Approximate values: calculated results with some random noise added.

For the band offset CBM(Cd₀.₈₇₅Mg₀.₁₂₅Se) − CBM(Zn₀.₁₂₅Cd₀.₈₇₅S₀.₆₂₅Te₀.₃₇₅) for Zn0.125Cd0.875S0.625Te0.375/Cd0.875Mg0.125Se on Cd0.875Mg0.125Se(001), the approximate HSE06 + SOC value is -0.07 eV.
When In0.3125Al0.6875As/InP on AlAs0.625Sb0.375(001) is treated with approximate HSE06 + SOC, the band offset CBM(InP) − CBM(In₀.₃₁₂₅Al₀.₆₈₇₅As) is about -0.24 eV.
The approximate HSE06 + SOC number for the band offset CBM(In₀.₄₃₇₅Al₀.₁₈₇₅Ga₀.₃₇₅P) − CBM(AlAs₀.₆₂₅P₀.₃₇₅) of AlAsP (P content 37.5%)/In₀.₄₃₇₅Al₀.₁₈₇₅Ga₀.₃₇₅P on GaAs(001) is about 0.55 eV.
The short answer is that the approximate HSE06 + SOC band offset CBM(ZnSe) − CBM(Hg₀.₄₃₇₅Zn₀.₅₆₂₅S) for HgZnS (Hg content 43.75%)/ZnSe on GaAs(001) is 0.95 eV.
Method: approximate dielectric-dependent hybrid + SOC; property: band offset CBM(β-In₀.₂₅Ga₁.₇₅O₃) − CBM(β-Al₀.₇₅In₀.₅Ga₀.₇₅O₃); structure: β-Al₀.₇₅In₀.₅Ga₀.₇₅O₃/β-(In₀.₁₂₅Ga₀.₈₇₅)₂O₃ on β-Al₀.₇₅In₀.₅Ga₀.₇₅O₃(2̄01); value: -0.6 eV.
The approximate HSE06 + SOC number for the band offset CBM(In₀.₄₃₇₅Al₀.₁₂₅Ga₀.₄₃₇₅As₀.₉₃₇₅P₀.₀₆₂₅) − CBM(InP) of InP/In₀.₄₃₇₅Al₀.₁₂₅Ga₀.₄₃₇₅As₀.₉₃₇₅P₀.₀₆₂₅ on InP(001) is about -0.23 eV.
Note that the approximate HSE06 + SOC band offset CBM(In₀.₄₃₇₅Al₀.₅₆₂₅P) − CBM(Hg₀.₀₆₂₅Mg₀.₉₃₇₅S₀.₉₃₇₅Te₀.₀₆₂₅) for Hg₀.₀₆₂₅Mg₀.₉₃₇₅S₀.₉₃₇₅Te₀.₀₆₂₅/InAlP (In content 43.75%) on Ge(110) (remark: this method failed a lab check: barrier for electrons) is about 0.18 eV.
Going by approximate HSE06 + SOC, the band offset CBM(In₀.₀₆₂₅Al₀.₁₂₅Ga₀.₈₁₂₅P) − CBM(In₀.₅Al₀.₁₈₇₅Ga₀.₃₁₂₅As₀.₅P₀.₅) for In0.5Al0.1875Ga0.3125As0.5P0.5/In0.0625Al0.125Ga0.8125P on GaAs(001) should be about 0.1 eV.
Evaluating the band offset CBM(AlAs₀.₆₂₅P₀.₃₇₅) − CBM(In₀.₆₂₅Al₀.₃₇₅P) for InAlP (In content 62.5%)/AlAsP (P content 37.5%) on GaAs(001) with approximate HSE06 + SOC gives about -0.36 eV.
Approximate HSE06 + SOC band offset CBM(Al₀.₁₈₇₅Ga₀.₈₁₂₅N) − CBM(Al₀.₄₃₇₅Ga₀.₅₆₂₅N) for AlGaN (Al content 43.75%)/AlGaN (Al content 18.75%) on GaN(0001): -0.5 eV.
If approximate HSE06 + SOC is used for InAsP (P content 93.75%)/InGaAs (In content 75%) on In₀.₇₅Ga₀.₂₅As(001), the resulting band offset CBM(In₀.₇₅Ga₀.₂₅As) − CBM(InAs₀.₀₆₂₅P₀.₉₃₇₅) is about -0.4 eV.
Approximate HSE06 + SOC puts the band offset CBM(ZnO) − CBM(Mg₀.₀₆₂₅Cd₀.₀₆₂₅Zn₀.₈₇₅O) for Mg₀.₀₆₂₅Cd₀.₀₆₂₅Zn₀.₈₇₅O/ZnO on ZnO(0001) at about 0.0 eV.
The approximate HSE06 + SOC band offset CBM(InP) − CBM(MgS₀.₈₇₅Te₀.₁₂₅) for MgSTe (Te content 12.5%)/InP on InP(110) (remark: this method failed a lab check: barrier for electrons) is -0.96 eV.
For In0.3125Ga0.6875P/Al0.5625Ga0.4375As on GaAs(001), the band offset CBM(Al₀.₅₆₂₅Ga₀.₄₃₇₅As) − CBM(In₀.₃₁₂₅Ga₀.₆₈₇₅P) expected from approximate HSE06 + SOC is about -0.3 eV.
Result for InAlAs (In content 56.25%)/In₀.₇₅Al₀.₂₅As₀.₆₂₅P₀.₃₇₅ on InP(001), approximate HSE06 + SOC level, band offset CBM(In₀.₇₅Al₀.₂₅As₀.₆₂₅P₀.₃₇₅) − CBM(In₀.₅₆₂₅Al₀.₄₃₇₅As): -0.29 eV.
